Values estimated by a neural network for materials that may not exist (not calculations)

## monolayer ZrS3/VTe2
ML-r²SCAN+rVV10 with HSE06 band edges results
remark: this method failed a lab check
electron barrier: 0.27 eV

## a-SiLaOxNy (Si:La = 94:6, O:N = 46:54)
ML-r²SCAN+rVV10 results
remark: a learned potential made the glass
Young's modulus: 160 GPa

## BaGa2Te2Se2 (space group Cccm)
ML-HSE06 results
predicted band gap: 1.85 eV

## monoclinic MgSiO3 (space group P2_1/c, no. 14), temp. 300 K
ML-r2SCAN results
isotopically pure lattice thermal conductivity: 9.0 W/(m K)

## ZrN on CdS(000-1)
ML-r2SCAN results
interface energy: 0.36 J/m²

## MoSn15Se31Si16As (space group Cm)
ML-r2SCAN results
predicted band gap: 0.35 eV

## amorphous Si72Ca14B14 oxynitride with 71% N
ML-r²SCAN with HSE06's shift results
remark: a learned potential made the glass; this method failed a lab check
predicted Tauc gap: 4.71 eV

## rhombohedral Pt2SbTe(0001) (space group R-3m, no. 166)
ML-PBEsol results
work function: 4.55 eV

## rhombohedral Au3LaC3(0001) (space group R-3m, no. 166)
ML-r2SCAN results
work function: 4.46 eV

## a-AlSiLaOxNy (Al:Si:La = 53:35:12, O:N = 92:8)
ML-r²SCAN+rVV10 results
remark: a learned potential made the glass
formation energy: -3.02 eV/atom

## monoclinic CuNaS2 (space group C2/m, no. 12)
ML-r2SCAN results
shear modulus: 17.7 GPa

## orthorhombic In5ZnSr6 (space group Cmmm, no. 65)
ML-r2SCAN results
formation energy: -0.46 eV/atom